These calculated values have been blurred a little, so none is exact

compound  symmetry  system  functional  remark  result
polar orthorhombic HfO2  Pca21  nearest-neighbor pair of Sr in place of one Hf atom and a N_O substitution  approximate HSE06  the host may rearrange around N_O–Sr_Hf(+3)  ε(+3/+2) − E_V 1.42 eV
monoclinic ZrO2  P21/c  Al substituting for Zr paired with substitutional N on the O sublattice  approximate HSE06  Al_Zr–N_O(+4) has rearranged away from the named sites  +4/+3 level relative to the VBM 1.18 eV
Hf0.5Zr0.5O2 in hafnia's polar orthorhombic form, with Hf and Zr in alternate (001) planes  -  La-on-Zr substitution next to Sc substituting for Hf  approximate HSE06  -  transition level above valence band (0/-2) 1.52 eV